Compound  Theory  Remark  Electron barrier from the first layer into the second [eV]
In0.3125Ga0.6875As0.5625Sb0.4375/Al0.9375Ga0.0625As0.5Sb0.5 heterojunction (substrate: GaAs(110))  ML-HSE06 with spin–orbit coupling  this method failed a lab check  0.1
Ge0.75Si0.25/AlSb0.5P0.5 heterojunction (substrate: Si0.65625Ge0.21875Sn0.125(001))  ML-HSE06 with spin–orbit coupling  this method failed a lab check  -0.1
In0.75Ga0.25As0.625P0.375/Ge heterojunction (substrate: InP(001))  ML-HSE06 with spin–orbit coupling  this method failed a lab check  0.0
Cd0.625Zn0.375Se/GaSb0.5As0.5 heterojunction (substrate: In0.875Al0.125P(001))  ML-HSE06 with spin–orbit coupling  this method failed a lab check  0.4
GaSb/In0.6875Al0.3125As0.4375Sb0.5625 heterojunction (substrate: InP(001))  ML-HSE06 with spin–orbit coupling  this method failed a lab check  -0.3
In0.3125Ga0.6875As0.9375Sb0.0625/Mg0.9375Zn0.0625S heterojunction (substrate: InP(001))  ML-HSE06 with spin–orbit coupling  this method failed a lab check  1.1
ZnTe0.5625S0.4375/Ga0.625In0.375P heterojunction (substrate: Ge(110))  ML-HSE06 with spin–orbit coupling  this method failed a lab check  -0.2
Ge0.125Si0.875/Sn0.0625Si0.9375 heterojunction (substrate: Ge(001))  ML-HSE06 with spin–orbit coupling  this method failed a lab check  0.0
CdSe0.625S0.375/GaAs heterojunction (substrate: AlSb(001))  ML-HSE06 with spin–orbit coupling  this method failed a lab check  -0.1
GaSb/In0.4375Al0.5625As0.25Sb0.75 on Al0.8125Ga0.1875Sb(001)  ML-HSE06 with spin–orbit coupling  this method failed a lab check  0.2
InAs0.1875P0.8125/AlAs0.1875Sb0.8125 on GaSb(001)  ML-HSE06 with spin–orbit coupling  this method failed a lab check  0.9
GaSb0.375As0.625/GaP heterojunction (substrate: GaAs(110))  ML-HSE06 with spin–orbit coupling  this method failed a lab check  0.1
Ga0.3125Al0.6875N/In0.3125Al0.4375Ga0.25N heterojunction (substrate: AlN(0001))  ML-HSE06 with spin–orbit coupling  this method failed a lab check  -1.4
GaP0.375As0.625/MgTe0.0625Se0.9375 heterojunction (substrate: InP(001))  ML-HSE06 with spin–orbit coupling  this method failed a lab check  0.6
Hg0.125Cd0.875S0.875Se0.125/InP0.6875As0.3125 heterojunction (substrate: InP(110))  ML-HSE06 with spin–orbit coupling  this method failed a lab check  0.2
Sn0.125Ge0.875/GaP heterojunction (substrate: GaAs(001))  ML-HSE06 with spin–orbit coupling  this method failed a lab check  0.1